* triclinic Sr8Rh7SbF40 (space group #2): ML-DFT (r2SCAN) heat of formation -2.90 eV atom⁻¹